Estimates for ideal, clean interfaces

Ibam Ti6Ge5(011) on Fm-3m Pd(100) was studied in surrogate r2SCAN+rVV10, where its work of separation (WoS) equals 4.5 J/m^2.

trigonal platinum diselenide (0001) deposited on B2 HoRh(100) was studied in surrogate r2SCAN+rVV10, where its work of separation (WoS) equals 2.4 J/m^2.

Within surrogate r2SCAN+rVV10, Pnnm CuSe2(010) on P4/nmm SmSF(001) (remark: this method failed a lab check: work of separation) is found to have a work of separation (WoS) of 0.4 J/m^2.

aluminum(001)/wurtzite-structured zinc oxide (11$\bar{2}$0) was studied in surrogate r2SCAN+rVV10 (remark: this method failed a lab check: a work of adhesion's change between two substrates), where its interfacial cleavage energy equals 1.9 J/m^2.